Machine-learning estimates, not calculations

formula; functional; remark; work of separation [J m-2]
PrB6(111) with a Rh(111) overlayer; ML-r²SCAN+rVV10; -; 3.4
PtGe(101) with a LiPb(01-12) overlayer; ML-r²SCAN+rVV10; -; 1.7
Fm-3m Ag(111) on P63mc CdSe(0001)B; ML-r²SCAN+rVV10; this method failed a lab check: work of separation; 1
ThSe(100) with a Mo2B(211) overlayer; ML-r²SCAN+rVV10; -; 2.6
Mo(110) on Pd2Si(0001) (Fe2P structure); ML-r²SCAN+rVV10; this method has passed no lab check, and failed one on pairs that react; 3.9
FeSe2(010) with a Sr3SnO(100) overlayer; ML-r²SCAN+rVV10; this method failed a lab check: work of separation; 1.8
Ag(111) deposited on TaSi2(11−21) (C40 structure); ML-r²SCAN+rVV10; this method has passed no lab check, and failed one on pairs that react; 2.2
CoSi(100) with a Ni3Se2(01-12) overlayer; ML-r²SCAN+rVV10; -; 1.1
TiTc(100) with an YbSi2(10-11) overlayer; ML-r²SCAN+rVV10; -; 4
SiC(100) [F-43m] with a V(111) overlayer; ML-r²SCAN+rVV10; this method failed a lab check: work of separation; 6.1
YH2(111) with a CoPt(001) overlayer; ML-r²SCAN+rVV10; -; 2.9
Pm(0001) with an YH2(111) overlayer; ML-r²SCAN+rVV10; -; 1.8